Estimates, from a fitted model

For each compound: ML-estimated formation enthalpy [eV/at.]; ML-estimated thermal conductivity [W/(cm K)]; ML-estimated volume modulus [GPa]; ML-estimated T_m [kelvins]; ML-estimated volume per atom [Å³ per atom]
TbOs₂ = -0.27, 0.103, 221, 2600, 17.89
BiS0.61Se0.39I = -0.38, 0.0060, 23.6, 800, 30.8
orthorhombic LiSi₂H₃Cl₆ [Fdd2, orthorhombic] = -1.0, 0.0126, 9.6, 270, 21.3
Sr3Zr2CO9 = -3.3, 0.0234, 123, 2200, 13.50
rhombohedral Sc₈Se₉ [R3̄m, rhombohedral] = -1.9, 0.125, 84, 2300, 20.6
BaIn₂ = -0.50, 0.0273, 33.0, 1200, 33.3
LuCl = -1.8, 0.0386, 38.3, 1400, 25.2
EuHo₃Ag₃I₂Cl₁₂ = -2.0, 0.0051, 28.9, 870, 27.9
PIr3 = -0.31, 0.204, 305, 1900, 13.70
RbPrPdO₃ = -2.2, 0.0263, 86, 1700, 16.40
ScBr₃ = -2.0, 0.0170, 15.5, 1000, 30.5
Sr₅CrO₈ = -2.9, 0.0195, 89, 1900, 15.33
cubic HfIrGe₂ [Fm3̄m, cubic] = -0.69, 0.056, 172, 1800, 16.54
CaSc₂F₈ = -4.2, 0.0327, 77, 1300, 12.53
Ge₇.₂Sn₀.₈Se₈.₁ = -0.29, 0.0090, 33.3, 780, 24.0
Zr₃FeO = -1.3, 0.066, 150, 1900, 16.43